amorphous Ta64Al25Ge11 oxide | ML-r2SCAN (remark: a learned potential made the glass) | ε(0): 13.4
amorphous Si0.43Mg0.4Zr0.17O0.885N0.477 | ML-r2SCAN (remark: a learned potential made the glass) | ε(0): 11.3
amorphous Ga88Ni12 oxide | ML-r2SCAN (remark: a learned potential made the glass) | ε(0): 11.4
amorphous 30.7In2O3·41.8MgO·27.5SnO2 | ML-r2SCAN (remark: a learned potential made the glass) | ε(0): 14.4
amorphous 68.2SiO2·13.6Ta2O5·18.2GeO2 | ML-r2SCAN (remark: a learned potential made the glass) | ε(0): 6.15
amorphous 74.2BaO·12.4Al2O3·13.5SiO2 | ML-r2SCAN (remark: a learned potential made the glass) | ε(0): 14.3
amorphous Ga24Ge16Si19S41 | ML-r2SCAN (remark: a learned potential made the glass) | ε(0): 13.4
amorphous Hf52P23Bi20Se5 oxide | ML-r2SCAN (remark: a learned potential made the glass) | ε(0): 14.8
amorphous Zr0.78Si0.14Sr0.08O1.396N0.349 | ML-r2SCAN (remark: a learned potential made the glass) | ε(0): 21.5
amorphous 70.2SiO2·13.7Al2O3·5.4B2O3·10.7TiO2 | ML-r2SCAN (remark: a learned potential made the glass) | ε(0): 5.01
amorphous 65.9SiO2·19.8TiO2·9.9Bi2O3·4.4HfO2 | ML-r2SCAN (remark: a learned potential made the glass) | ε(0): 8.5
amorphous 25La2O3·31.2ZrO2·28.7SiO2·15TiO2 | ML-r2SCAN (remark: a learned potential made the glass) | ε(0): 18.9
amorphous Si62Zr20Al18 oxynitride with 44% N | ML-r2SCAN (remark: a learned potential made the glass) | ε(0): 10.0
amorphous B51Co38H11 at 2.203 g/cm³ | ML-r2SCAN (remark: a learned potential made the glass) | ε(0): 15.0
amorphous In8Ge36Te19S37 | ML-r2SCAN (remark: a learned potential made the glass) | ε(0): 18.8
amorphous 66.7In2O3·18.3SiO2·11.7ZnO·3.3HfO2 | ML-r2SCAN (remark: a learned potential made the glass) | ε(0): 14.9